U2RuO4 [P1] by ML-r²SCAN+U => shear modulus 54 GPa
Li16Nb2SN8 [R-3] by ML-r²SCAN => shear modulus 58 GPa